Estimates, from a fitted model

ML-estimated elastic constant C33 [GPa]
Cu3Tl (space group #139), 140
LuSb2Se4Cl, 52
La0.9Tm0.1, 52
Ga0.3Fe0.7AsO4 (space group #152), 134
Na3Sm3CF16, 92
Sn3Te3Rh4W, 188
Re0.99Ag0.01, 663
ErCoAl, 143
Mg0.044Hf0.044Ga0.0365Al0.8755N, 338
TmSb2S4Cl, 59
aluminum monotelluride, 50.0
MnTe3O7, 90
Mg0.982Co0.018O2H2, 48.9
GaPdS6As, 41.9
InCO3, 112
GdNb6Tl2, 199